formula, theory, remark, formation energy per atom (E_form) [eV per atom]
melt-quenched amorphous (Bi2O3)0.496(Ta2O5)0.185(ZrO2)0.319, ML-r2SCAN+rVV10, a learned potential made the glass, -2.3
melt-quenched amorphous (ZrO2)0.684(TiO2)0.246(La2O3)0.07, ML-r2SCAN+rVV10, a learned potential made the glass, -3.6
amorphous Nb58Ta22Ga20 oxide, ML-r2SCAN+rVV10, a learned potential made the glass, -2.7
amorphous La63Al37 oxide, ML-r2SCAN+rVV10, a learned potential made the glass, -3.6